Machine-learning estimates, not calculations

1. monoclinic HfO2 (P21/c), As on Hf's site next to N on O's site: ML-estimated DFT-HSE06 (remark: shallow levels aren't counted) transition level above valence band (+5/+4) 0.44 eV